Surrogate-model predictions for materials that may not exist

Compound  Symmetry  Functional  ωp [eV]
orthorhombic Al7 Cu24 Si1  Imm2  ML-r²SCAN  6.55